# ML estimates for real and hypothetical materials (not simulated directly)

Calculations on C5H9NbO (space group P21/c) with ML-r2SCAN+rVV10 yield a hole effective mass m_p* of 7 m_e.
With an ML model of a calculation of effective masses (r2SCAN on HSE06's structure, without spin-orbit coupling), we obtain for Be3Ga4InSi3YN12 (space group Pc) an avg. m_h* of 1.9 m_e.
With ML-r2SCAN+rVV10, we obtain for tetragonal Br6 Tl2 Zr1 (space group P4122, tetragonal) a hole effective mass m_p* of 1.7 m_e.
Calculations on cubic Ga1 Mg6 Na1 O8 (space group Fm-3m, cubic) with ML-r2SCAN yield a hole effective mass m_p* of 2.8 m_e.
With ML-r2SCAN+U, we obtain for tetragonal F22 Fe5 O1 Sc3 (space group I41/a, tetragonal) a hole effective mass m_p* of 15 m_e.
With ML-r2SCAN+rVV10, we obtain for trigonal Ba2 Pa1 Rb1 S5 (space group P3, trigonal) a hole effective mass m_p* of 2.5 m_e.
With ML-r2SCAN+rVV10, we obtain for monoclinic C4H5DyN2O7Se (space group P21/c, monoclinic) a hole effective mass m_p* of 7 m_e.
With ML-r2SCAN+U+rVV10, we obtain for rhombohedral Cr1 O24 Sb3 V6 (space group R3, rhombohedral) a hole effective mass m_p* of 18 m_e.
With ML-r2SCAN, we obtain for SrNiCa2O4 (space group P1) a hole effective mass m_p* of 4 m_e.
Calculations on RbFe(SO5)(SO4) (space group P21/m) with ML-r2SCAN+U yield a hole effective mass m_p* of 12 m_e.
Calculations on orthorhombic Br8 Co1 Fr5 Tl1 (space group Cmme, orthorhombic) with ML-r2SCAN+rVV10 yield a hole effective mass m_p* of 3 m_e.
With ML-r2SCAN+rVV10, we obtain for monoclinic Br1 Cl9 I2 Pt3 (space group Cc, monoclinic) a hole effective mass m_p* of 5 m_e.
Calculations on triclinic C7H8AgN3O4 (space group P-1, triclinic) with ML-r2SCAN+rVV10 yield a hole effective mass m_p* of 9 m_e.
Calculations on tetragonal Hf2 O8 Pb1 Si1 (space group I-42m, tetragonal) with ML-r2SCAN yield a hole effective mass m_p* of 2.9 m_e.
With ML-r2SCAN, we obtain for orthorhombic Cs1 F5 Pb1 (space group Imma, orthorhombic) a hole effective mass m_p* of 7 m_e.
Calculations on rhombohedral Cl6 In2 Sn1 Sr1 (space group R3, rhombohedral) with ML-r2SCAN+rVV10 yield a hole effective mass m_p* of 2.7 m_e.